These calculated values have been blurred a little, so none is exact

Within approximate hybrid DFT (HSE06), the S_N-C_N complex in zincblende boron nitride is found to have a complex binding energy (p-type limit, EF = Ev, positive if bound) of 0.25 eV.